Neural-network predictions for materials that may not exist (not calculations).

formula, space group, case, method, remark, result
LiCu₅I₆, C2, -, ML-r2SCAN+rVV10, -, hole effective mass 1.3 m0
CaTh₂CuAs₃Te(100) surface, C2, from the bulk band edges, ML-hybrid DFT (HSE06), -, ionization energy 4.6 eV
cubic Ta(110) contact to hexagonal YInO₃(112̄0), -, -, ML-r2SCAN+rVV10 with HSE06 band edges, this method failed a lab check, Schottky barrier height for electrons 0.1 eV
CaZnS, Imm2, -, ML-r2SCAN+rVV10, -, bulk modulus B_0 59 GPa
amorphous Si60Ba34Zr6 oxide, -, -, ML-DFT (r2SCAN), a learned potential made the glass, dielectric constant κ (static) 9
Cs₆Al₂Cd₃In₄Se₁₄S, P1̄, -, ML-hybrid DFT (HSE06), -, predicted bandgap energy 2.8 eV
Pm-3m SrTiO3(100) on I41/amd CaCrO4(101), -, -, ML-r2SCAN+rVV10, this method failed a lab check, interfacial work of separation 1.0 J m⁻²
La2TeBr2, R-3m, (10-14) surface, ML-r2SCAN+rVV10, -, workfunction 3.0 eV
BiMnS₂, P1̄, -, ML-r2SCAN+rVV10, -, predicted bandgap energy 0.0 eV
Nb₁₁In₄, P4₂/mnm, -, ML-DFT (r2SCAN), -, E_f 0.0 eV per atom
Rb3ScF6, Fm-3m, -, ML-DFT (r2SCAN), -, bulk modulus B_0 34 GPa
InGa2Sb3, Cc, Si on Ga's site, ML-r2SCAN+rVV10 with HSE06 band edges, further charges may be stable, E(+/0) - E_VBM 0.7 eV